triclinic TlCuF₆ [P1̄] / ML-r²SCAN and HSE06 / refractive index n: 1.80